Surrogate-model predictions

Task: estimate the ML-r²SCAN+rVV10 result for P4/nmm BaHfN2(001) on R-3m KYS2(10-14).
Answer: work of separation 1.1 J/m2

Q: What does ML-r²SCAN+rVV10 give for Cu (111) (Fm-3m) grown on Ti3AlN (111) (Pm-3m)?
A: The work of separation is 3.6 J/m2.

Q: What does ML-r²SCAN+rVV10 give for I41/amd Mg2NF(001) on P63/mmc YSF(0001)?
A: The work of separation is 1.1 J/m2.

Task: estimate the ML-r²SCAN+rVV10 result for P63/mmc Ru(0001) on Cmcm BaZnOS(010) (remark: this method failed a lab check: work of separation).
Answer: work of separation 1.6 J/m2

Q: What does ML-r²SCAN+rVV10 give for VIr3 (110) (Pm-3m) grown on TmIn3 (110) (Pm-3m)?
A: The work of separation is 3.8 J/m2.

Task: estimate the ML-r²SCAN+rVV10 result for Nb2AlC (0001) (P63/mmc) grown on MgF2 (101) (P42/mnm) (remark: this method failed a lab check: work of separation).
Answer: work of separation 1.2 J/m2

Task: estimate the ML-r²SCAN+rVV10 result for ZrRh3 (100) (Pm-3m) grown on LiF (100) (Fm-3m) (remark: this method failed a lab check: work of separation).
Answer: work of separation 0.9 J/m2

Q: What does ML-r²SCAN+rVV10 give for I4/mmm VNi3(101) on Pm-3m Ti3AlN(100)?
A: The work of separation is 4.4 J/m2.

Task: estimate the ML-r²SCAN+rVV10 result for NbIr (101) (P4/mmm) grown on Mg2PN3 (100) (Cmc21) (remark: this method failed a lab check: work of separation).
Answer: work of separation 1.7 J/m2

Q: What does ML-r²SCAN+rVV10 give for TiO (20-1) (C2/m) grown on LaPb3 (110) (Pm-3m)?
A: The work of separation is 1.3 J/m2.

Q: What does ML-r²SCAN+rVV10 give for PaAs2 (001) (P4/nmm) grown on PbTi3O7 (001) (P21/m) (remark: this method failed a lab check: work of separation)?
A: The work of separation is 1.4 J/m2.

Q: What does ML-r²SCAN+rVV10 give for P63mc KSnAs(10-10) on P63/mmc MnTe(10-10)?
A: The work of separation is 0.7 J/m2.

Q: What does ML-r²SCAN+rVV10 give for WC (10-10) (P-6m2) grown on CrN (100) (Fm-3m) (remark: this method failed a lab check: work of separation)?
A: The work of separation is 2.5 J/m2.

Q: What does ML-r²SCAN+rVV10 give for Ag (001) deposited on YF3 (010) (β-YF3 structure) (remark: this method failed a lab check: a work of adhesion's change between two substrates)?
A: The work of separation is 0.4 J/m2.

Task: estimate the ML-r²SCAN+rVV10 result for Au(111) on Nb2C(01−12) (anti-CdI2 structure) (remark: this method has passed no lab check, and failed one on pairs that react).
Answer: work of separation 3.3 J/m2

Task: estimate the ML-r²SCAN+rVV10 result for Ta2B (001) (I4/mcm) grown on KF (100) (Fm-3m) (remark: this method failed a lab check: work of separation).
Answer: work of separation 0.4 J/m2

Task: estimate the ML-r²SCAN+rVV10 result for I4/mmm ZrH2(101) on P-6m2 GaSe(0001) (remark: this method failed a lab check: work of separation).
Answer: work of separation 0.4 J/m2

Q: What does ML-r²SCAN+rVV10 give for SrCO3 (101) (Pnma) grown on La2Zr2O7 (110) (Fd-3m)?
A: The work of separation is 0.8 J/m2.

Q: What does ML-r²SCAN+rVV10 give for P63/mmc Mo2GaC(0001) on P63mc CdSe(10-10) (remark: this method failed a lab check: work of separation)?
A: The work of separation is 2.2 J/m2.

Task: estimate the ML-r²SCAN+rVV10 result for LaMg3 (110) (Fm-3m) grown on YIr2 (110) (Fd-3m).
Answer: work of separation 3.4 J/m2

Task: estimate the ML-r²SCAN+rVV10 result for Ca (001) deposited on Mo2B (101) (CuAl2 structure) (remark: this method has passed no lab check, and failed one on pairs that react).
Answer: work of separation 2.2 J/m2

Task: estimate the ML-r²SCAN+rVV10 result for Al3Sc (111) deposited on C-terminated Ti3AlC (001) (antiperovskite structure) (remark: this method has passed no lab check, and failed one on pairs that react).
Answer: work of separation 2.7 J/m2

Task: estimate the ML-r²SCAN+rVV10 result for LuMg (100) (Pm-3m) grown on Ca3Ti2O7 (100) (Cmc21) (remark: this method failed a lab check: work of separation).
Answer: work of separation 2.6 J/m2

Task: estimate the ML-r²SCAN+rVV10 result for Co (100) (Fm-3m) grown on CuS (0001) (P63/mmc).
Answer: work of separation 3.3 J/m2

Task: estimate the ML-r²SCAN+rVV10 result for NiSi (111) (Pnma) grown on Ni2Ge (001) (Pnma).
Answer: work of separation 4.5 J/m2

Q: What does ML-r²SCAN+rVV10 give for Pm-3m ScPt(111) on R-3 CaMgC2O6(10-14) (remark: this method failed a lab check: work of separation)?
A: The work of separation is 1.3 J/m2.

Q: What does ML-r²SCAN+rVV10 give for YIr2 (100) (Fd-3m) grown on NbRu (111) (P4/mmm)?
A: The work of separation is 4.6 J/m2.

Q: What does ML-r²SCAN+rVV10 give for NbP (001) (I41md) grown on TiW (100) (Fd-3m) [bcc (100)]?
A: The work of separation is 4.3 J/m2.

Task: estimate the ML-r²SCAN+rVV10 result for WB (001) (I41/amd) grown on Co2MnSn (111) (Fm-3m).
Answer: work of separation 4.7 J/m2

Task: estimate the ML-r²SCAN+rVV10 result for MgSe (100) (Fm-3m) grown on HfZrO4 (001) (P-1) [baddeleyite (001)].
Answer: work of separation 0.8 J/m2

Task: estimate the ML-r²SCAN+rVV10 result for Fm-3m TaN(100) on Pnnm RuAs2(101) (remark: this method failed a lab check: work of separation).
Answer: work of separation 2.7 J/m2

Q: What does ML-r²SCAN+rVV10 give for Pb (001) deposited on RuO2 (110) (rutile structure) (remark: this method has passed no lab check, and failed one on pairs that react)?
A: The work of separation is 1.4 J/m2.